These calculated values have been blurred a little, so none is exact

{"formula": "rutile germanium dioxide", "sg": "P4_2/mnm, tetragonal", "case": "silicon–vacancy pair moving on the germanium sublattice, net charge -4", "xc": "approximate HSE06", "migration energy barrier along the [0 0 1] direction [eV]": 2.9}
{"formula": "ordered crystalline IGZO", "sg": "P2/m, monoclinic", "case": "interstitial vanadium diffusion, doubly positive, unpaired electrons: 3", "xc": "approximate r²SCAN", "remark": "In r2SCAN a form with the displaced host atom further from the guest, or the host further rearranged, lies up to 0.3 eV below the lowest compact form; At the lowest form or the saddle a carrier is only weakly bound, and spreads over much of the supercell", "migration energy barrier along the [0 1 0] direction [eV]": 1.01}
{"formula": "rock salt tantalum carbide", "sg": "Fm-3m, cubic", "case": "titanium–vacancy pair moving on the tantalum sublattice", "xc": "approximate r²SCAN", "remark": "The lowest form has the vacancy as far from the guest as the definition allows, so they may repel, and be kept together only by the definition", "migration energy (E_m) for three-dimensional transport [eV]": 5.37}
{"formula": "rhombohedral lithium tantalate", "sg": "R3c, rhombohedral", "case": "interstitial vanadium diffusion, doubly positive, unpaired electrons: 3", "xc": "approximate HSE06", "migration energy (E_m) for three-dimensional transport [eV]": 2.24}
{"formula": "wurtzite aluminum nitride", "sg": "P6_3mc, hexagonal", "case": "interstitial hafnium (Hf_i) diffusion, doubly positive", "xc": "approximate r²SCAN", "migration energy in the (0 0 1) plane [eV]": 2.3}
{"formula": "zinc blende ZnS", "sg": "F-43m, cubic", "case": "scandium–vacancy pair moving on the zinc sublattice, singly negative", "xc": "approximate HSE06", "migration energy (E_m) for three-dimensional transport [eV]": 1.45}
{"formula": "diamond-cubic silicon", "sg": "Fd-3m, cubic", "case": "selenium–vacancy pair moving on the silicon sublattice, net charge 0, unpaired electrons: 2", "xc": "approximate r²SCAN", "remark": "If the spin changes on the way, to 0 unpaired electrons, the barrier in r2SCAN could be as low as 2.00 eV; If the spin changes on the way, to 0 unpaired electrons, the barrier in HSE06 could be as low as 2.01 eV", "migration energy (E_m) for three-dimensional transport [eV]": 2.02}
{"formula": "zinc blende gallium arsenide", "sg": "F-43m, cubic", "case": "interstitial boron (B_i) diffusion, singly negative", "xc": "approximate r²SCAN", "migration energy (E_m) for three-dimensional transport [eV]": 0.8}
{"formula": "β-gallium oxide", "sg": "C2/m, monoclinic", "case": "interstitial arsenic (As_i) diffusion, net charge +5", "xc": "approximate r²SCAN", "remark": "r2SCAN's barrier changed by +0.31 eV from the smaller supercell to the larger, so it may not be converged in the cell's size; In r2SCAN a form with the displaced host atom further from the guest, or the host further rearranged, lies up to 0.4 eV below the lowest compact form", "migration energy barrier along the [0 0 1] direction [eV]": 1.6}
{"formula": "SrTiO3", "sg": "I4/mcm", "case": "Ar migration by the interstitial mechanism, tetragonal, charge 0", "xc": "approximate r²SCAN", "migration energy in the (1 -1 0) plane [eV]": 0.56}
{"formula": "orthorhombic disilicon dinitride oxide", "sg": "Cmc2_1, orthorhombic", "case": "interstitial copper (Cu_i) diffusion, net charge 0, unpaired electrons: 1", "xc": "approximate r²SCAN", "migration energy barrier along the [0 0 1] direction [eV]": 0.21}
{"formula": "Nb", "sg": "Im-3m", "case": "Ag migration by the vacancy mechanism, bcc, on Nb's site, paired with a vacancy of Nb", "xc": "approximate r²SCAN", "migration energy (E_m) for three-dimensional transport [eV]": 0.5}
{"formula": "monoclinic zirconia", "sg": "P2_1/c, monoclinic", "case": "yttrium–vacancy pair moving on the zirconium sublattice, net charge -5", "xc": "approximate r²SCAN", "remark": "The guest and the vacancy have formal charges of one sign, so they may repel, and be kept together only by the definition", "migration energy barrier along the [0 0 1] direction [eV]": 2.29}
{"formula": "wurtzite zinc oxide", "sg": "P6_3mc, hexagonal", "case": "interstitial silver (Ag_i) diffusion, singly positive", "xc": "approximate HSE06", "migration energy in the (0 0 1) plane [eV]": 0.18}
{"formula": "ZnSe", "sg": "F-43m", "case": "Co migration by the interstitial mechanism, zinc-blende, charge +1, unpaired electrons: 2", "xc": "approximate r²SCAN", "migration energy (E_m) for three-dimensional transport [eV]": 0.7}
{"formula": "fluorite-type cobalt disilicide", "sg": "Fm-3m, cubic", "case": "tin–vacancy pair moving on the cobalt sublattice", "xc": "approximate r²SCAN", "remark": "In r2SCAN the search met a form with two or more host atoms on other elements' sites, 1.5 eV under the path's top", "migration energy (E_m) for three-dimensional transport [eV]": 3.06}